Estimates for ideal, clean interfaces

Crystal	Functional	Work of interfacial separation [J/m^2]
CuPN2(101) on top of CuInO2(01-12)	surrogate r²SCAN+rVV10	1.12
Ni3Ge(100) on top of hexagonal Co(0001)	surrogate r²SCAN+rVV10	4.51